Q: What does ML-r2SCAN+rVV10 shifted to the HSE06 gap give for AgYTeSe (P2_1, monoclinic)?
A: The maximum theoretical PV efficiency for a 0.5-micrometer-thick absorber (direct absorption only) is 18.5 %.

Task: estimate the ML-r2SCAN result for Ca3Mg3W2N8 (Pmmn).
Answer: largest gap in the phonon spectrum 93 1/cm

Q: What does ML-r2SCAN give for Rb2HfBr6 (rubidium hafnium bromide) (Pmmm, orthorhombic)?
A: The r2SCAN band gap without spin-orbit coupling is 3.51 eV.

Task: estimate the ML-r2SCAN result for PtHfO4 (platinum hafnium oxide) (I4_1md, tetragonal).
Answer: Debye temp. (from avg. phonon frequency) 730 K

Task: estimate the ML-r2SCAN result for VLiTeN6 (C2/c, monoclinic).
Answer: upper limit of the phonon spectrum 1446 1/cm

Q: What does ML-r2SCAN give for the Pt-Ni-Rh compound PtNi2Rh (Fm-3m, cubic)?
A: The magnon bandwidth W is 899 meV.

Task: estimate the ML-r2SCAN result for Li3K2P3O10 (C2/c, monoclinic).
Answer: sum of IR intensities 9808 km/mol

Task: estimate the ML-r2SCAN result for the Ir-Pt-Pd compound Ir2Pt3Pd (R-3m, rhombohedral).
Answer: smallest principal plasma frequency 5.55 eV

Task: estimate the ML-r2SCAN result for the Mn-Au compound MnAu3 (Im-3, cubic).
Answer: site magnetic moment (max.) 4.3 μ_B

Task: estimate the ML-r2SCAN+rVV10 result for cubic BaS(100)/hexagonal WSe2(0001).
Answer: shortest distance across the interface 3.54 Å

Q: What does ML-r2SCAN give for SrInGeBi (P4/mmm, tetragonal)?
A: The D(EF) is 0.418 per eV per atom.

Q: What does ML-r2SCAN+rVV10 and r2SCAN give for GeS (P1)?
A: The maximum thickness-mode electromechanical coupling coefficient k_t² is 10.95 %.

Q: What does ML-r2SCAN+rVV10 give for fluorite-type PtIn2(111)/tetragonal SrGa4(101)?
A: The shortest distance across the interface is 2.58 Å.

Task: estimate the ML-r2SCAN result for Li2CuSbSe4 (I-42m).
Answer: electron effective mass along [001] 0.44 m_e

Task: estimate the ML-HSE06 result for K2Ge2As4S11 (C2/m, monoclinic).
Answer: optical reflectivity at photon energies below Eg 0.153

Q: What does ML-r2SCAN give for the Y-Co-In compound YCoIn (C2/m, monoclinic)?
A: The 66 component of the elastic stiffness tensor in Voigt notation is 52.1 GPa.

Task: estimate the ML-r2SCAN result for SmAl7Ge6O24 (P1).
Answer: E(VB) − E(VB−1) 0.016 eV

Task: estimate the ML-r2SCAN result for ordered LiMg0.5Zn0.5Br3 (C2/c, monoclinic).
Answer: cohesive energy 2.91 eV atom⁻¹

Task: estimate the ML-r2SCAN+U result for BiInCrBaF8 (P-31m, trigonal).
Answer: CB1–CB2 separation within the CBM spin channel 0.32 eV

Task: estimate the ML-r2SCAN result for the Mg-Bi compound Mg5Bi (Pmmn, orthorhombic).
Answer: crystallographic density Dx 3.79 g/cm^3

Task: estimate the ML-r2SCAN result for CaZnSb (calcium zinc antimonide) (P2_1/m, monoclinic).
Answer: vF,rms 3.97 ×10⁵ m/s

Task: estimate the ML-r2SCAN result for Ti3C2Sb (P6_3/mmc, hexagonal).
Answer: lowest unscreened intraband plasma energy over electric-field directions 3.17 eV

Task: estimate the ML-r2SCAN with HSE06 band edges result for the point defect Br_Te in kesterite SnZnAg2Te4 (Δμ at the growth limit of lowest defect ΔHf) (remark: further charges may be stable).
Answer: formation energy in the +1 charge state with the Fermi level at the valence band maximum 0.53 eV

Task: estimate the ML-r2SCAN+U result for MgNiTiO9V2 (Cc, monoclinic).
Answer: separation of the two highest valence bands in the VBM spin channel 0.031 eV

Q: What does ML-r2SCAN give for the V-Zn-Pd-Rh compound VZn3Pd5Rh3 (C2/m, monoclinic)?
A: The average interband ε₂ between 800 and 2500 nm is 62.7.

Task: estimate the ML-r2SCAN result for Ac2Pd3Sn4O14 (Cmc2_1, orthorhombic).
Answer: electron effective mass along [001] 2.37 m_e

Q: What does ML-r2SCAN+rVV10 with HSE06 band edges give for an orthorhombic Ta3N5(110)/orthorhombic YCuS2(001) junction?
A: The conduction-band edge of Ta3N5 above that of YCuS2 is -0.73 eV.

Task: estimate the ML-HSE06 result for RbAlMgH6 (rubidium aluminum magnesium hydride) (P312, trigonal).
Answer: predicted band gap including spin-orbit coupling 4.12 eV

Q: What does ML-r2SCAN give for Sr2Al4PtGe3 (strontium aluminum platinum germanide) (P-4m2, tetragonal)?
A: The average interband ε₂ between 800 and 2500 nm is 28.3.

Q: What does ML-r2SCAN give for Ge2NBr (Pna2_1, orthorhombic)?
A: The linear birefringence is 0.261.

Task: estimate the ML-HSEsol result for K2Nb3F9 (potassium niobium fluoride) (P1, triclinic).
Answer: crystallographic density Dx 3.73 g/cm^3

Q: What does ML-r2SCAN+rVV10 give for ordered Ba0.75Ca0.25HfS3 (P2, monoclinic)?
A: The volume is 24.4 A^3/atom.